Learned estimates of DFT results for real and hypothetical materials:

CsK3Sn2Cl8 (P1) was studied in ML-r²SCAN+rVV10, where its bulk modulus equals 13.7 GPa.
Sc<sub>4</sub>Hf<sub>3</sub>O<sub>12</sub> (P-42<sub>1</sub>c) was studied in ML-r2SCAN, where its bulk modulus equals 192 GPa.